Estimates, from a fitted model

ML-estimated lattice parameter c [Å]
Ti0.55Ge0.05Sn0.28S0.12 [P63/mmc] is 8.1
RhTlS3 [R-3] is 11.0
Zr2Al0.23Sn0.77C [P63/mmc] is 18.2
Nb4MgS8 [P63/mmc] is 13.5
CaIr1.9Fe0.1Si2 [I4/mmm] is 11.2
TbAlGe [P6/mmm] is 7.4
KFe3H6Mo2O14 [R-3m] is 14.5
CaAg2SnSe4 [P31] is 9.1
ScZr2Ga4 [I4/mmm] is 6.8
O2H3C3Br2N3 [P63mc] is 8.3
Sr2B8Co7 [P42/m] is 5.3
CsRh2P2 [I4/mmm] is 13.9
Hf2Pt12P7 [P-6] is 4.23
Ce2Mg2Sn0.92Si0.08 [P4/mbm] is 5.2
Mn4SF6 [P63mc] is 6.2
Cs3CO3F [R-3c] is 10.8
Ba3LaReNiWO12 [R-3m] is 25.8
MgAl8Ni4 [I4/mmm] is 11.7
lithium metathioborate [R-3m] is 11.8
Tm2Ni2Ge [P4/mbm] is 3.87
BaLiAs [P63/mmc] is 8.2
BeNb2Se3O9 [P3c1] is 8.9
CaAg2P4O12 [P4/nbm] is 9.4
CsCuB2 [P4/mmm] is 9.1